Estimated by a model fitted to DFT

crystal & theory & interfacial work of separation [J/m2] \\
\hline
CuAu(101)/Be(10-10) junction & surrogate r²SCAN+rVV10 & 3.2 \\
TaO$_{2}$(100)/NbGa$_{3}$(101) junction & surrogate r²SCAN+rVV10 & 2 \\